Surrogate-model predictions

ML-r2SCAN+rVV10 gives Fm-3m Ni(100) on P-421m AgYTe2(101) (remark: this method failed a lab check: work of separation) a work of separation of 2 J/m².

ML-r2SCAN+rVV10 gives Im-3m Mo(100) on R-3 BaSnF6(11-20) (remark: this method failed a lab check: work of separation) a work of separation of 1.23 J/m².

ML-r2SCAN+rVV10 gives Cmcm NiB(010) on C2/m Pt3Si(11-1) a work of separation of 3.01 J/m².

ML-r2SCAN+rVV10 predicts that orthorhombic TiSi(210)/fcc Pb(100) has a work of separation of 1.26 J/m².

ML-r2SCAN+rVV10 gives cubic TiCoSb(110)/rhombohedral MoS₂(0001) a work of separation of 0.78 J/m².

ML-r2SCAN+rVV10 predicts that the Os(0001)/anti-CdI2-structured Ta₂C(0001) interface (remark: this method has passed no lab check, and failed one on pairs that react) has a work of separation of 6.26 J/m².

ML-r2SCAN+rVV10 gives TiSi₂(001) [Cmcm]/tetragonal PtS(101) (remark: this method failed a lab check: work of separation) a work of separation of 2.06 J/m².

ML-r2SCAN+rVV10 predicts that body-centered tetragonal In(101)/orthorhombic YGe(001) has a work of separation of 1.35 J/m².

ML-r2SCAN+rVV10 gives Cmcm FeAl6(100) on R-3m PtCoO2(01-12) a work of separation of 2.89 J/m².

ML-r2SCAN+rVV10 predicts that tetragonal CuAu(001)/orthorhombic La₃TaO₇(100) (remark: this method failed a lab check: work of separation) has a work of separation of 1.24 J/m².

ML-r2SCAN+rVV10 gives the La(111)/TaN-terminated TaN(101̄1) (tungsten carbide type) interface (remark: this method has passed no lab check, and failed one on pairs that react) a work of separation of 3.2 J/m².

ML-r2SCAN+rVV10 gives P63/mmc InSe(0001) on P-3m1 La2O2S(0001) a work of separation of 0.4 J/m².

ML-r2SCAN+rVV10 gives P63/m Nb3Te4(10-10) on Pm-3m NdCd(110) a work of separation of 1.65 J/m².

ML-r2SCAN+rVV10 gives R-3m Sb(0001) on Fm-3m Ir(111) a work of separation of 2.08 J/m².

ML-r2SCAN+rVV10 predicts that orthorhombic Y₃Ge₅(001)/monoclinic NdS₂(100) (remark: this method failed a lab check: work of separation) has a work of separation of 1.02 J/m².

ML-r2SCAN+rVV10 predicts that hexagonal Cd(101̄0)/rhombohedral Al₂O₃(011̄2) (remark: this method failed a lab check: work of separation) has a work of separation of 0.62 J/m².

ML-r2SCAN+rVV10 gives hexagonal AlN(112̄0)/orthorhombic Si₂N₂O(110) a work of separation of 3.61 J/m².

ML-r2SCAN+rVV10 gives bcc Cs(110)/orthorhombic GeAsSe(001) (remark: this method failed a lab check: work of separation) a work of separation of 0.68 J/m².

ML-r2SCAN+rVV10 predicts that cubic Ti₂C(110)/hexagonal NaO(101̄0) (remark: this method failed a lab check: work of separation) has a work of separation of 3.31 J/m².

ML-r2SCAN+rVV10 gives orthorhombic PtSi(101)/tetragonal VNi₃(101) a work of separation of 5.1 J/m².

ML-r2SCAN+rVV10 predicts that orthorhombic Ni₃B(010)/hexagonal NbB₂(0001) has a work of separation of 5.68 J/m².

ML-r2SCAN+rVV10 gives hexagonal Re(101̄0)/rhombohedral RbLuSe₂(112̄0) (remark: this method failed a lab check: work of separation) a work of separation of 1.38 J/m².

ML-r2SCAN+rVV10 gives C2/c Y2SiO5(11-1) on Pnma SrCaSi(001) a work of separation of 1.19 J/m².

ML-r2SCAN+rVV10 predicts that Fm-3m Cu(111) on Fm-3m NaF(100) (remark: this method failed a lab check: work of separation) has a work of separation of 0.38 J/m².

ML-r2SCAN+rVV10 predicts that rhombohedral SbI₃(011̄2)/tetragonal Ca₃BN₃(110) has a work of separation of 0.48 J/m².

ML-r2SCAN+rVV10 gives Re(0001) on Ti-ended Ti3SiC2(0001) (312 MAX structure) (remark: this method has passed no lab check, and failed one on pairs that react) a work of separation of 5.22 J/m².

ML-r2SCAN+rVV10 gives P21212 Pd7Se4(010) on P63/mcm Nb5N6(10-10) a work of separation of 2.85 J/m².

ML-r2SCAN+rVV10 predicts that orthorhombic Cu₂GeTe₃(101)/zircon-type CaCrO₄(100) (remark: this method failed a lab check: work of separation) has a work of separation of 0.58 J/m².

ML-r2SCAN+rVV10 gives orthorhombic Sr₂Ge(001)/cubic CaS(100) a work of separation of 0.6 J/m².

ML-r2SCAN+rVV10 gives tetragonal TiAl₃(001)/chalcopyrite CaGeN₂(001) (remark: this method failed a lab check: work of separation) a work of separation of 2.7 J/m².

ML-r2SCAN+rVV10 gives Pnma CaSc2O4(001) on P4/nmm AgLaOS(001) a work of separation of 1.01 J/m².

ML-r2SCAN+rVV10 gives tetragonal FeNi(101)/hexagonal BN(0001) (remark: this method failed a lab check: work of separation) a work of separation of 1.01 J/m².